monoclinic LiPrW2O8 (P2/c), at 300 K by ML-r2SCAN meta-GGA -> heat-capacity-weighted mean anharmonic linewidth relative to frequency (%) 4.60
tetragonal BiNi9TeSe8 (P4/mmm) by ML-r2SCAN meta-GGA -> cohesive energy with SOC 3.63 eV atom⁻¹
tetragonal Ca2AgCu4Sn3 (P-4m2) by ML-r2SCAN meta-GGA -> average interband dielectric loss factor ε″ over the 800–2500 nm band 32.0
trigonal BaCaMg2Au2 (P-3m1) by ML-r2SCAN meta-GGA -> average volume per atom 27.4 Å³/atom
rhombohedral TlErS2 (R-3m) by ML-r2SCAN and r2SCAN+rVV10 -> electronic part of the polarisability (α_el) 15.7 Å³ per formula unit
orthorhombic ReFeNi2 (Cmcm) by ML-r2SCAN meta-GGA -> plasmonic figure of merit −ε′/ε″ at 633 nm 0.04
Ti5Re24 (P2/m) by ML-r2SCAN meta-GGA -> volume-specific absorption cross-section σ_abs/V of a small sphere in H₂O (400–700 nm) 8.23 μm²/μm³
orthorhombic Fe2Co7Al2S8 (Imm2) by ML-r2SCAN meta-GGA -> magnitude of the spin polarization at the Fermi level 1.4 %
amorphous Ge29Sb27P27S17 by ML-r2SCAN+rVV10 (remark: a learned potential made the glass) -> average distance between bonded atoms 2.499 angstrom
rhombohedral BiAlF6 (R-3) by ML-r2SCAN meta-GGA -> slope of E_g versus pressure 15 meV/GPa
Pt9ZnAl2 (Cmmm) by ML-r2SCAN meta-GGA -> B/G ratio 2.73
monoclinic Ni2Au3Ga4 (C2/m) by ML-r2SCAN meta-GGA -> interband ε_2 at 0.5 eV 76